Predictions of a model fitted to DFT for real and hypothetical materials (not first-principles results).

crystal  symmetry  system  theory  formation energy E$_{f}$ [eV]
Bi$_{2}$NiZr$_{6}$  P$\bar{6}$2m, No. 189  neutral vacancy on the Bi sublattice, Bi-rich  ML-r²SCAN  4.15